Machine-learning estimates, not calculations

Calculations on P on Ga's site next to S on N's site in wurtzite GaN with ML-HSE06 (remark: shallow levels aren't counted) yield a charge transition level (+3/+1) below the conduction band minimum of 1.29 eV.
With surrogate HSE06, we obtain for a nearest-neighbor pair of P on the Al site and Li at a La site in rhombohedral LaAlO3 (remark: shallow levels aren't counted) a transition level below conduction band (+1/0) of 4.88 eV.
Calculations on a nearest-neighbor pair of phosphorus substituting for zirconium and manganese substituting for zirconium in HfZrO4 (Pc) (an ordered alloy) with ML-predicted HSE06 (remark: shallow levels aren't counted) yield a 0/-1 thermodynamic level below the CBM of 2.94 eV.
Calculations on the nearest-neighbour configuration of one In atom in an interstitial position and Ti on the Ga sublattice in crystalline InGaZnO4, with Ga and Zn ordered in rows with ML-HSE06 (remark: shallow levels aren't counted) yield a CBM-referenced depth of ε(+2/0) of 0.06 eV.
Calculations on the complex formed by vanadium in an interstitial position and a substitutional Sb dopant in alpha-Ge with estimated HSE06 hybrid DFT (remark: shallow levels aren't counted) yield a transition level ε(+2/+1) measured down from the CBM of 0.37 eV.
Calculations on the 1NN complex of substitutional Ga on the Si site with an interstitial C atom in α-quartz SiO2 with surrogate HSE06 (remark: shallow levels aren't counted) yield a charge transition level (+1/0) below the conduction band minimum of 4.17 eV.
With ML-HSE06, we obtain for the Cd_In-Ga_In complex in bixbyite In2O3 (remark: shallow levels aren't counted) a CBM-referenced depth of ε(0/-1) of 1.68 eV.
With ML-predicted HSE06, we obtain for an O atom occupying a N site paired with a Na_i interstitial in β-Si3N4 (remark: shallow levels aren't counted) a transition level below conduction band (+2/0) of 2.98 eV.